# Approximate values from a learned model (not simulated directly)

| compound | symmetry | theory | hole mass [m_e] |
|---|---|---|---|
| rhombohedral MgSnS<sub>2</sub> | R-3m, rhombohedral | ML-r2SCAN+rVV10 | 0.3 |
| monoclinic YAgHfTe<sub>4</sub> | P2/m, monoclinic | ML-r2SCAN+rVV10 | 0.31 |
| CaGeB2O6 | C2/c | ML-DFT (r2SCAN) | 3 |
| CsRbAu2 | R-3m | ML-DFT (r2SCAN) | 0.4 |
| CsTlFe2PtO7 | Pbam | ML-r2SCAN+U | 3.1 |
| RbSr2AcFe2CoO9 | P-1 | ML-r2SCAN+rVV10 | 0.9 |
| tetragonal HgTaO<sub>3</sub> | P4<sub>1</sub>2<sub>1</sub>2, tetragonal | ML-DFT (r2SCAN) | 2.3 |
| orthorhombic Al<sub>2</sub>WO<sub>6</sub> | Pnnm, orthorhombic | ML-DFT (r2SCAN) | 2.3 |
| Cs2NpAs2S6 | C2/m | ML-r2SCAN+rVV10 | 1.7 |
| trigonal Sc<sub>2</sub>Te<sub>3</sub> | P3m1, trigonal | ML-r2SCAN+rVV10 | 0.4 |
| orthorhombic La<sub>3</sub>EuO<sub>4</sub>Cl<sub>4</sub> | Pmm2, orthorhombic | ML-DFT (r2SCAN) | 4 |
| monoclinic K<sub>3</sub>VF<sub>6</sub> | P2<sub>1</sub>/c, monoclinic | ML-r2SCAN+U+rVV10 | 42 |
| KLiMgO2 | I-4m2 | ML-DFT (r2SCAN) | 3.2 |
| Ag6P4O10·4H2O | P-1 | ML-DFT (r2SCAN) | 6 |
| Ba6MgNb4FeO18 | P-1 | ML-r2SCAN+U | 16 |
| orthorhombic YZnInS<sub>3</sub> | Cmcm, orthorhombic | ML-DFT (r2SCAN) | 0.8 |